Machine-learning estimates, not calculations

ML-r2SCAN gives Bi hopping between interstitial positions in α-quartz silicon(IV) oxide (P3₂21) (charge state 0) a migration barrier of 0.66 eV. ML-predicted r2SCAN predicts that Ga hopping between interstitial positions in anatase titanium(IV) oxide (I4₁/amd) (charge state +1) has a migration barrier of 1.01 eV. surrogate r2SCAN gives vacancy-assisted diffusion of substitutional O on Te sites in zinc-blende cadmium(II) telluride (F-43m) (charge state 0) a migration barrier of 1.69 eV. surrogate r2SCAN gives vacancy-assisted diffusion of substitutional Ag on B sites in zinc-blende boron monoarsenide (F-43m) (charge state 0) a migration barrier of 3.13 eV. ML-predicted HSE06 gives As migration by the vacancy mechanism in HfO2 (P21/c) (monoclinic, on O's site, paired with a vacancy of O, charge -1) a migration barrier of 3.42 eV. estimated r2SCAN gives Mo hopping between interstitial positions in garnet Y₃Al₅O₁₂ (Ia-3d) (charge state +6) a migration barrier of 1.89 eV.